the rhombohedral PtTe(0001)/trigonal Se(101̄0) contact was studied in ML-r²SCAN+rVV10 with HSE06 band edges (remark: this method failed a lab check), where its Ec − EF at the interface equals 0.88 eV.
P63/mmc Hf2S(0001) on P4/nmm SnO(001) was studied in ML-r²SCAN+rVV10 with HSE06 band edges (remark: this method failed a lab check), where its Ec − EF at the interface equals -0.08 eV.